These calculated values have been blurred a little, so none is exact.

Within approximate DFT-r2SCAN, the migration barrier (in all three dimensions) for Br_i diffusion in rhombohedral LaAlO3 (singly negative) comes to about 1.2 eV.
In this work, the migration barrier (in all three dimensions) for F_i diffusion in hcp Co at the approximate DFT-r2SCAN level is about 0.49 eV.
In this work, the migration barrier (in all three dimensions) for vacancy-assisted diffusion of substitutional In on Al sites in Al at the approximate DFT-r2SCAN level is about 0.79 eV.
The migration barrier (in all three dimensions) for Be_i diffusion in Si (doubly positive) (remark: The lowest form's or the saddle's largest moves, in the smaller cell and then in HSE06, add up to over 0.8 Å, so HSE06's value is less sure), according to approximate DFT-r2SCAN, is 0.12 eV.
Method: approximate DFT-r2SCAN; property: migration barrier (along [0 1 0]); structure: Mo_i diffusion in rutile GeO2 (net charge +5, unpaired electrons: 1) (remark: r2SCAN's barrier changed by +0.49 eV from the smaller supercell to the larger, so it may not be converged in the cell's size); value: 2.2 eV.
With the approximate DFT-HSE06 functional, the migration barrier (in all three dimensions) for S_i diffusion in AlN (net charge 0) works out to 1.32 eV.
Based on approximate DFT-r2SCAN, the migration barrier (along [1 0 1]) for Zr_i diffusion in monoclinic HfO2 (doubly positive) is estimated at about 2.07 eV.
Entry for Si_i diffusion in fluorite-type CaF2 (net charge 0): approximate DFT-HSE06 migration barrier (in all three dimensions) = about 0.6 eV.
The value we adopt for the approximate DFT-HSE06 migration barrier (within the (0 0 1) plane) of vacancy-assisted diffusion of substitutional Si on La sites in hexagonal La2O3 (doubly negative) (remark: The lowest form's or the saddle's largest moves, in the smaller cell and then in HSE06, add up to over 0.8 Å, so HSE06's value is less sure) is 1.7 eV.
